Rh(001) on ZrO2(100) (polar orthorhombic hafnia structure)
functional: ML-r²SCAN+rVV10 with HSE06 band edges
electron barrier: 1.98 eV

amorphous SiO₂–HfO₂ dielectric stack incorporating a layer of La–Nb–O with cation fractions of 75% La and 25% Nb
functional: ML-r²SCAN
remark: a learned potential made the glass; this method failed a lab check; the HfO2 is largely crystalline
threshold shift: -0.504 V

orthorhombic Co₅Pd (space group Cmmm, orthorhombic)
functional: ML-r²SCAN
predicted band gap: 0.00 eV

Zn2P2O7 (space group C2/m), Al on Zn's site, in the growth that favours it most
functional: ML-r²SCAN with HSE06 band edges
remark: further charges may be stable
formation energy with Fermi level in mid gap: 0.13 eV